Predictions of a model fitted to DFT for materials that may not exist (not first-principles results):

According to ML-r2SCAN+rVV10, Cs2PaNpSe6 (Amm2) has a vibrational free energy F_vib at T = 298 K of -66 meV atom⁻¹.

According to ML-r2SCAN, Fe2V2O7 (P-1, no. 2) has a vibrational free energy F_vib at T = 298 K of 42 meV atom⁻¹.

At the ML-r2SCAN+U level, HgCrSn(PO4)2F2 (P-1, no. 2) shows a vibrational free energy F_vib at T = 298 K of 51 meV atom⁻¹.

According to ML-r2SCAN, Ag2SeCl6 (R-3) has a vibrational free energy F_vib at T = 298 K of -45 meV atom⁻¹.

According to ML-r2SCAN, K2Al12H12 (P42/mnm, no. 136) has a vibrational free energy F_vib at T = 298 K of 94 meV atom⁻¹.

According to ML-r2SCAN+rVV10, Ag2CdSiS4 (Fddd, no. 70) has a vibrational free energy F_vib at T = 298 K of -23 meV atom⁻¹.

At the ML-r2SCAN+U level, V13O16 (I-42m) shows a vibrational free energy F_vib at T = 298 K of 48 meV atom⁻¹.

At the ML-r2SCAN level, Nd6SbO12 (R-3) shows a vibrational free energy F_vib at T = 298 K of 19 meV atom⁻¹.

At the ML-r2SCAN+rVV10 level, Co2BPSe6 (P-31m) shows a vibrational free energy F_vib at T = 298 K of -7 meV atom⁻¹.

At the ML-r2SCAN+rVV10 level, Au2Se (P4/nmm, no. 129) shows a vibrational free energy F_vib at T = 298 K of -71 meV atom⁻¹.

At the ML-r2SCAN level, MgAl2In4O10 (Imma, no. 74) shows a vibrational free energy F_vib at T = 298 K of 48 meV atom⁻¹.

At the ML-r2SCAN+rVV10 level, ordered Te2.25S0.75As2 (Pmmn, no. 59) shows a vibrational free energy F_vib at T = 298 K of -49 meV atom⁻¹.

At the ML-r2SCAN level, CaSi4Ni3P7 (P4mm, no. 99) shows a vibrational free energy F_vib at T = 298 K of 21 meV atom⁻¹.

At the ML-r2SCAN level, CdInAlO4 (Cmcm, no. 63) shows a vibrational free energy F_vib at T = 298 K of 39 meV atom⁻¹.

According to ML-r2SCAN, ordered K0.25Na0.75C2N (P-6m2, no. 187) has a vibrational free energy F_vib at T = 298 K of 65 meV atom⁻¹.

At the ML-r2SCAN level, TaGa2Fe4Ir5 (P42/nmc) shows a vibrational free energy F_vib at T = 298 K of -21 meV atom⁻¹.